Estimates, from a fitted model

Columns: ML-estimated fundamental band gap [eV]; ML-estimated Debye characteristic temperature [K]
Ba2Sb2S3O2: 2.4 214
BiOBr0.81I0.19 [P4/nmm]: 2.1 163
BiBaF7 [P21/m]: 4.4 229
TlSe1.94S0.06: 1.3 126
Y0.59Al0.41N: 3.1 546
SnFO2: 3.6 394
CaBa5O6: 4.2 307
In1.3Cu0.7Se2.65: 1.0 198
TlH8Br5N2: 3.0 151
HCBr2 [P21/c]: 5.0 149
Ag0.465Ga0.43Ge0.5593Sn0.0056S2: 2.9 255
GaSmSr2Te5 [Cmc21]: 1.2 183
Li2Ge0.2Si0.8TeO6: 5.0 555
Li8Cl2O11: 6.8 520
AgGa0.99Cr0.01Se2: 1.7 199
Sr2As2S5: 2.3 248
Rb2PbBr0.15I5.85: 1.7 100
In5As3.3Sb0.7P: 0.39 242
MgK4P2: 1.4 228
Te0.8W0.2O3: 3.2 484
Rb0.92K0.08HgSbSe3: 1.7 131
Sn0.89Mn0.11O2: 3.5 545
VSn3O4F3: 2.2 254
Na0.1FeBi0.9O3 [R3c]: 2.2 323